Surrogate-model predictions

Au(111) deposited on LaH2(111)
functional: ML-estimated r²SCAN+rVV10
work of separation: 2.33 J/m²

Fm-3m La(100) on P-62m TaN(10-10)
functional: ML-estimated r²SCAN+rVV10
work of separation: 3.64 J/m²

CaMoO4(112) deposited on Si(111)
functional: ML-estimated r²SCAN+rVV10
work of separation: 1.47 J/m²

LaS(100) deposited on Th(100)
functional: ML-estimated r²SCAN+rVV10
work of separation: 1.24 J/m²

Co2MnGa(110) deposited on Hf5Si3(10-10)
functional: ML-estimated r²SCAN+rVV10
work of separation: 4.16 J/m²

TiAlN2(001) [rock salt (100)] deposited on PtP2(100)
functional: ML-estimated r²SCAN+rVV10
remark: this method failed a lab check: work of separation
work of separation: 2.96 J/m²

ScB2(10-11) deposited on Ga2AsP(112) [zincblende (110)]
functional: ML-estimated r²SCAN+rVV10
remark: this method failed a lab check: work of separation
work of separation: 1.69 J/m²

Rh(001) on Ti-ended CaTiO3(010) (orthorhombic perovskite structure)
functional: ML-estimated r²SCAN+rVV10
remark: this method failed a lab check: a work of adhesion's change between two substrates
work of separation: 1.92 J/m²

MgF2(101) deposited on KLaTe2(0001)
functional: ML-estimated r²SCAN+rVV10
work of separation: 0.21 J/m²

ZrN(100) deposited on TaON(100)
functional: ML-estimated r²SCAN+rVV10
remark: this method failed a lab check: work of separation
work of separation: 1.96 J/m²

Ti(0001) deposited on K2Pt(111)
functional: ML-estimated r²SCAN+rVV10
remark: this method failed a lab check: work of separation
work of separation: 2.15 J/m²

Pm-3m PrHg(111) on Fm-3m Al(110)
functional: ML-estimated r²SCAN+rVV10
work of separation: 2.06 J/m²

MoB2(10−14) (rhombohedral MoB2 type)/Ce(001) interface
functional: ML-estimated r²SCAN+rVV10
remark: this method has passed no lab check, and failed one on pairs that react
work of separation: 3.44 J/m²

LaRu2(111) deposited on NbTe2(20-1)
functional: ML-estimated r²SCAN+rVV10
work of separation: 1.78 J/m²

Ti2N(210) deposited on 6H SiC(0001)A
functional: ML-estimated r²SCAN+rVV10
remark: this method failed a lab check: work of separation
work of separation: 4.08 J/m²

Pt2Ge3(201) deposited on MgBr2(0001)
functional: ML-estimated r²SCAN+rVV10
remark: this method failed a lab check: work of separation
work of separation: 0.25 J/m²

V2GaC(0001) deposited on PtSe2(0001)
functional: ML-estimated r²SCAN+rVV10
work of separation: 2.51 J/m²

Fm-3m Li3Sb(110) on Ibam Ba2ZnAs2(010)
functional: ML-estimated r²SCAN+rVV10
work of separation: 0.56 J/m²

ScAlO3(001) deposited on CaAgAs(10-10)
functional: ML-estimated r²SCAN+rVV10
work of separation: 1.08 J/m²

cubic La(100) deposited on KMgF3(100)
functional: ML-estimated r²SCAN+rVV10
remark: this method failed a lab check: work of separation
work of separation: 0.57 J/m²

PtSn(10-10) deposited on Gd2BiO2(001)
functional: ML-estimated r²SCAN+rVV10
work of separation: 2.1 J/m²

Th(100) deposited on ZnF2(110)
functional: ML-estimated r²SCAN+rVV10
remark: this method failed a lab check: work of separation
work of separation: 2.34 J/m²

MgWO4(010) (wolframite type)/Re(0001) interface
functional: ML-estimated r²SCAN+rVV10
remark: this method failed a lab check: a work of adhesion's change between two substrates
work of separation: 1.1 J/m²

LiGaO2(100) (β-NaFeO2 type)/Ba(110) interface
functional: ML-estimated r²SCAN+rVV10
remark: this method failed a lab check: a work of adhesion's change between two substrates
work of separation: 2.27 J/m²